Estimates, from a fitted model

Table. ML-estimated highest zone-center phonon frequency [cm⁻¹].
PtCrVO6 | 831
Co3SiClO5 | 968
Na1.8Cs0.2AgAs | 244
HoGa3La4O12 | 712
Ba2Os3O9 | 686
cubic SrRu6 (Pm-3m, #221) | 261
SnGe3Rh | 247
Mg(CN)2 | 2293
Cs3Na3Ga2F12 | 575
Cmce F | 1147
GaAg0.4Cu0.6P2Se6 | 467
MnV2SO6 | 1027
MnI0.4Cl1.6 | 277
YGaAu | 205
Al0.08Ga0.92As | 346
LiCuC2 | 1973
ZnCo2Se4 | 278
Be0.92Ni0.08O | 997
GaSb0.68P0.32 | 339
BaTi0.92Co0.08O3 | 636
HfSnS4 | 347
potassium hexabromopalladate(IV) | 258
Ca0.08Sr1.92Fe0.74Ni0.25Te0.9O6 | 760
orthorhombic LiEuP (Pnma, #62) | 339
Cmcm BaIr0.84Pd0.16O3 | 669
Na0.2Rb0.8AgC2 | 2003
Zn0.8Be0.2Fe2O4 | 726
Ru2WO6 | 813
RbYO2 | 472
Sc3SiSn | 370
DyGaAu | 200
LiTiNO | 816